A fitted model's guesses for real and hypothetical materials (not simulated directly):

We ran ML-r2SCAN on ScNi4Zn intermetallic (F-43m) and found that its phonon contribution to the Helmholtz free energy (T = 600 K) is -132 meV atom⁻¹.
When BeSe (R3m) is calculated with ML-r2SCAN, the phonon contribution to the Helmholtz free energy (T = 600 K) is -63 meV atom⁻¹.